Surrogate-model predictions for known or invented materials (not first-principles results)

crystal & space group & system & method & remark & result \\
\hline
Al-terminated LiAlO₂(101) (γ-LiAlO2 type) covered by W(110) & - & - & ML-r²SCAN+rVV10 with HSE06 band edges & - & electron barrier 2.9 eV \\
amorphous ZrO₂/crystalline Ti₃HfN₄ interface, interfacial oxygen 7 nm⁻² & - & - & ML-r²SCAN & a learned potential made the glass; this method failed a lab check & effective work function 4.9 eV \\
Zn₃Co₂Zr₂ & C2/m, No. 12 & - & ML-r²SCAN & - & formation energy -0.2 eV/atom \\
In₀.₃₇₅Al₀.₁₈₇₅Ga₀.₄₃₇₅As/InAlAs (12.5% In) heterostructure, strained to Al₀.₈₁₂₅Ga₀.₁₈₇₅Sb (001) & - & - & ML-HSE06 + spin-orbit coupling & this method failed a lab check & electron barrier from the first layer into the second 0.6 eV \\
NiThH₃ & Cmcm, No. 63 & - & ML-r²SCAN & - & estimated band gap 0.0 eV \\
Ba3PbS4 & Pm-3m & (210) surface & ML-r²SCAN & - & surface energy 0.5 J/m2 \\
ordered Al₀.₈₇₅Ga₀.₁₂₅FeSb & F4̄3m, No. 216 & - & ML-r²SCAN & - & bulk modulus 82 GPa \\
ScAlTeO6 & P-31c & Te vacancy & ML-r²SCAN with HSE06 band edges & further charges may be stable & transition level above valence band (+1/0) 2.0 eV \\
CaZn₂As₂(0001) covered by LuIr₂(110) & - & - & ML-r²SCAN+rVV10 with HSE06 band edges & this method failed a lab check & electron barrier 0.8 eV \\
Ni₂HfCaSb₂ & P4̄m2, No. 115 & - & ML-r²SCAN & - & static dielectric constant 21 \\
SrSi(VO4)2 & C2/c & at 300 K & ML-r²SCAN & - & isotopically pure lattice thermal conductivity 3.0 W/(m K) \\
Ag₂BAlO₄ & P3̄m1, No. 164 & - & ML-r²SCAN & - & static dielectric constant 10 \\
BiAg₂CoMg₂Sr₃O₁₁ & P6̄, No. 174 & - & ML-r²SCAN+U & - & formation energy -1.9 eV/atom \\
Na2BiSbO6 & R3 & Na vacancy & ML-r²SCAN with HSE06 band edges & further charges may be stable & transition level above valence band (+1/0) 1.0 eV \\
AlAs/GaAsP (87.5% P) heterostructure, strained to GaAs (110) & - & - & ML-HSE06 + spin-orbit coupling & this method failed a lab check & hole barrier from the first layer into the second -0.3 eV \\
ZnSeTe (56.25% Te)/ZnSTe (31.25% Te) heterostructure, strained to InP (110) & - & - & ML-HSE06 + spin-orbit coupling & this method failed a lab check & electron barrier from the first layer into the second -0.5 eV \\